A fitted model's guesses for possibly hypothetical materials:

an ML model of a dielectric-dependent hybrid + SOC predicts that the KTaxSb1−xO3 (x = 0.25)/KTaO3 interface grown on SrTiO3(001) (remark: this method failed a lab check) has a CBO (KTaO3 relative to KTa0.25Sb0.75O3) of 0.65 eV.
an ML model of a dielectric-dependent hybrid + SOC predicts that SrSnO3/SrGeO3 on AgTaO3(001) (remark: this method failed a lab check) has a CBO (SrGeO3 relative to SrSnO3) of -1.72 eV.
an ML model of a dielectric-dependent hybrid + SOC predicts that β-AlIn0.25Ga0.75O3/β-AlGaO3 on β-Al0.75Ga1.25O3(001) (remark: this method failed a lab check) has a CBO (β-AlGaO3 relative to β-AlIn0.25Ga0.75O3) of 0.44 eV.
an ML model of a dielectric-dependent hybrid + SOC gives the β-Ga2O3/β-(AlxGa1−x)2O3 (x = 0.75) interface grown on β-Ga2O3(001) (remark: this method failed a lab check) a CBO (β-Al1.5Ga0.5O3 relative to β-Ga2O3) of 1.26 eV.